# Neural-network predictions for possibly hypothetical materials

We ran ML-DFT-HSE06 on FeMgCuScO6 (space group Pc) and found that its estimated VBM–CBM gap is 1.2 eV. When TaAsTe glass (atomic ratio Ta:As:Te = 50:23:27) is calculated with ML-DFT-r2SCAN (remark: a learned potential made the glass), the static dielectric constant is 20. When Sn4In3Ca2 (space group C2/m) is calculated with ML-DFT-r2SCAN, the bare plasma frequency ω_pl is 4.6 eV. When CsAg (space group P213) is calculated with ML-DFT-r2SCAN, the hole effective mass is 1.7 m_e. We ran ML-r2SCAN+rVV10 on TiN(001)/trigonal boria-structured B2O3(01−11) (remark: this method failed a lab check) and found that its work of separation is 0.4 J/m^2. We ran ML-DFT-PBEsol on PdLa2Si3 (010) (space group Imm2) and found that its specific surface energy is 1.3 J/m^2. We ran ML-DFT-r2SCAN on the (201) surface of Hf2Co2Si (space group Cmmm) and found that its electron work function is 4.2 eV. When Ca(001)/spinel-structured ZnGa2O4(001) is calculated with ML-r2SCAN+rVV10 (remark: this method failed a lab check), the work of separation is 2.2 J/m^2.